Compound	Space group	Case	Method	Remark	Result
Cu4ZrTi3O12	Pmmm, orthorhombic	-	ML-r2SCAN meta-GGA	-	hole effective mass mp* 2.5 m₀
amorphous Ta50Ti38Pb12 oxide	-	-	ML-r2SCAN+rVV10	a learned potential made the glass	density (d) 6.6 g/cm³
Sr2Cr2O7	P-1, triclinic	-	ML-r2SCAN+U	-	electron effective mass 9 m₀
(11-20) Ta4TeS7 surface	P3m1, trigonal	-	ML-r2SCAN meta-GGA	-	surface energy γ 0.9 J m⁻²
ScAlCd2Ag2Hg2Se8	P-1, triclinic	Rh dopant on an Al site (RhAl), in the growth that favours it most	ML-r2SCAN with HSE06 band edges	further charges may be stable	formation energy with the Fermi level at midgap 1.6 eV
GaAlAs2	I-42d	Rh on Ga's site	ML-HSE06 hybrid DFT	further charges may be stable	(0/−1) acceptor level above the valence band 1.0 eV
Rb3Mn(NO3)Cl4	P21/m, monoclinic	-	ML-HSE06 hybrid DFT	-	estimated bandgap energy 4.7 eV
amorphous Sb19Ge25Se56	-	-	ML-r2SCAN+rVV10	a learned potential made the glass	formation energy per atom -0.2 eV per atom
BaSnO3	P-1	Mn on Sn's site, in the growth that favours it most	ML-r2SCAN with HSE06 band edges	further charges may be stable	formation energy with the Fermi level at midgap 0.6 eV
Mn3Pd4	I4/mmm, tetragonal	-	ML-r2SCAN meta-GGA	-	K0 145 GPa
Na2MoS4	I-42m, tetragonal	-	ML-r2SCAN+rVV10	-	electron effective mass 1.3 m₀
Al2GeO5	I41/amd	-	ML-r2SCAN meta-GGA	-	modulus of rigidity (G) 101 GPa
R-3 Zn2SiO4(11-20)/R-3c LaAlO3(11-20) junction	-	-	ML-r2SCAN+rVV10	this method failed a lab check	work of separation 1.9 J m⁻²
KLuCl4	Pbcn, orthorhombic	-	ML-r2SCAN and r2SCAN+rVV10	-	electronic dielectric constant 2.6
(100) C14H11N3O5 surface	P-1, triclinic	-	ML-GGA-PBEsol	-	surface energy γ 0.1 J m⁻²
monolayer MoTe2 on Fe(110)	-	-	ML-r2SCAN+rVV10	-	unrelaxed work of adhesion 1.4 J m⁻²
CuZn(110) on RuO2(101) (rutile structure)	-	-	ML-r2SCAN+rVV10	this method failed a lab check	work of separation 1.9 J m⁻²
amorphous W0.55H0.45 (density 1.881 g/cm³)	-	-	ML-r2SCAN meta-GGA	a learned potential made the glass	ε(0) 15
amorphous Al46P26Ta19K9 oxide	-	-	ML-r2SCAN+rVV10	a learned potential made the glass	elastic modulus 71 GPa
(102) NaLiO surface	Pnma, orthorhombic	-	ML-r2SCAN+rVV10	-	E_vac − E_VBM 3.1 eV
TbPt3B2	P6/mmm, hexagonal	-	ML-r2SCAN+rVV10	4f levels left out	estimated bandgap energy 0.0 eV
Hf2GeSiO8	C2/c, monoclinic	-	ML-DD-RSH-CAM with spin-orbit coupling	-	estimated bandgap energy 7.8 eV
P63/mmc GaSe(0001) on C2/m Gd3BiO3(001)	-	-	ML-r2SCAN+rVV10 with HSE06 band edges	4f levels left out	valence band offset ΔEv (positive if lower in Gd3BiO3) -1.9 eV
Li5Cd2N3	R-3m, rhombohedral	-	ML-r2SCAN meta-GGA	-	isotopically pure average lattice thermal conductivity at 300 K (r2SCAN, BTE) 4 W/mK
Zr3MoC4	Pm-3m	-	ML-r2SCAN meta-GGA	-	K0 256 GPa
RbAgS	P4/nmm, tetragonal	-	ML-HSE06 hybrid DFT	-	estimated bandgap energy 1.8 eV
VN on AlGaN2(000-1)	-	-	ML-r2SCAN with HSE06 band edges	this method failed a lab check	n-type barrier height 2.2 eV
amorphous SiTaOxNy (Si:Ta = 86:14, O:N = 16:84)	-	-	ML-r2SCAN with HSE06's shift	a learned potential made the glass; this method failed a lab check	estimated optical band gap (Tauc) 3.6 eV
(10-10) KSrPuBr6 surface	P-31c, trigonal	from the bulk band edges	ML-HSE06 hybrid DFT	-	E_vac − E_VBM 6.6 eV
NiSi2(111)/single-layer TiS3 junction	-	-	ML-r2SCAN+rVV10 with HSE06 band edges	this method failed a lab check	n-type barrier height 0.2 eV
Ag2GeTe3	P21/c	-	ML-r2SCAN+rVV10	-	modulus of rigidity (G) 13 GPa
Rb9Ca2In3Bi6Sb	R-3, rhombohedral	-	ML-r2SCAN+rVV10	-	modulus of rigidity (G) 8 GPa